Estimated by a model fitted to DFT

The As_O-Zn_Al pair in α-Al2O3 was studied in surrogate HSE06 (remark: shallow levels aren't counted), where its ε(+5/+4) above the valence band maximum equals 0.3 eV.